Machine-learning estimates, not calculations

crystal & method & work of separation [J/m²] \\
\hline
film of Ru(0001) (P6_3/mmc) on InBi(001) (P4/nmm) & estimated r2SCAN+rVV10 & 2.24 \\